Estimates, from a fitted model

For each compound: ML-estimated phonon thermal conductivity [W/(m K)]; ML-estimated formation enthalpy [eV/atom]
ZrBiGe3, 3.50 -0.42
SnNiTa, 4.68 -0.22
Pb0.78Sn0.22S, 0.72 -0.50
MnNbOs2, 10.7 -0.18
Sr0.8722Eu0.0178Ru4Sb12.02 (Im-3), 1.88 -0.32
Ag2AsSe2 (P212121), 0.300 -0.13
AgScTe2, 0.76 -0.92
Ti2Ni0.95Rh0.05, 5.6 -0.28